the RuP2 (101) (Pnnm)/Sb2S3 (100) (Pnma) heterointerface was studied in ML-r2SCAN+rVV10 with HSE06 band edges, where its valence band offset (RuP2 relative to Sb2S3) equals 0.52 eV.
Within ML-r2SCAN+rVV10 with HSE06 band edges, P63/mmc BaNiO3(11-20) on Fm-3m SnTe(100) is found to have a valence band offset (BaNiO3 relative to SnTe) of -3.07 eV.
the Pb2ZrTiO6 (110) (I4mm) [perovskite (100)]/LiZnP (110) (F-43m) heterointerface, fit 2 was studied in ML-r2SCAN+rVV10 with HSE06 band edges, where its valence band offset (Pb2ZrTiO6 relative to LiZnP) equals -2.26 eV.
the NbO2 (100) (I4_1/a)/TaRuSb (110) (F-43m) heterointerface, fit 2 was studied in ML-r2SCAN+rVV10 with HSE06 band edges, where its valence band offset (NbO2 relative to TaRuSb) equals -0.63 eV.
the NiCl2 (0001) (R-3m)/SrF2 (110) (Fm-3m) heterointerface was studied in ML-r2SCAN+rVV10 with HSE06 band edges, where its valence band offset (NiCl2 relative to SrF2) equals 0.45 eV.
the CaMg2N2 (0001) (P-3m1)/GaAs (110) (F-43m) heterointerface was studied in ML-r2SCAN+rVV10 with HSE06 band edges, where its valence band offset (CaMg2N2 relative to GaAs) equals 0.09 eV.
Immm Na2PtO2(001) on F-43m AlSb(110) was studied in ML-r2SCAN+rVV10 with HSE06 band edges, where its valence band offset (Na2PtO2 relative to AlSb) equals -0.14 eV.
Within ML-r2SCAN+rVV10 with HSE06 band edges, R3m Sb2TeSe2(0001) on F-43m ZnS(110) is found to have a valence band offset (Sb2TeSe2 relative to ZnS) of 1.57 eV.
Within ML-r2SCAN+rVV10 with HSE06 band edges, the Ca2Nb2O7 (110) (Fd-3m)/MoO3 (100) (Pnma) heterointerface is found to have a valence band offset (Ca2Nb2O7 relative to MoO3) of 2.49 eV.
Within ML-r2SCAN+rVV10 with HSE06 band edges, the SrF2 (110) (Fm-3m)/WO3 (001) (P4/nmm) heterointerface is found to have a valence band offset (SrF2 relative to WO3) of -0.26 eV.
Within ML-r2SCAN+rVV10 with HSE06 band edges, the CdS (110) (F-43m)/LaTaO4 (110) (C2/c) heterointerface is found to have a valence band offset (CdS relative to LaTaO4) of 0.85 eV.
Pm-3m RbCaF3(100) on Pnma BaBr2(100) was studied in ML-r2SCAN+rVV10 with HSE06 band edges, where its valence band offset (RbCaF3 relative to BaBr2) equals -2.56 eV.
the BaMoO4 (001) (I4_1/a)/Na2PtO2 (001) (Immm) heterointerface, fit 2 was studied in ML-r2SCAN+rVV10 with HSE06 band edges, where its valence band offset (BaMoO4 relative to Na2PtO2) equals -3.43 eV.
Within ML-r2SCAN+rVV10 with HSE06 band edges, the GaN (10-10) (P6_3mc)/RbAlF4 (100) (P4/mbm) heterointerface is found to have a valence band offset (GaN relative to RbAlF4) of 4.41 eV.
the OsAl2 (001) (I4/mmm)/CdSe (110) (F-43m) heterointerface was studied in ML-r2SCAN+rVV10 with HSE06 band edges, where its valence band offset (OsAl2 relative to CdSe) equals 0.88 eV.
Within ML-r2SCAN+rVV10 with HSE06 band edges, the CaMoO4 (001) (I4_1/a)/MgTi2O5 (001) (Cmcm) heterointerface is found to have a valence band offset (CaMoO4 relative to MgTi2O5) of -0.95 eV.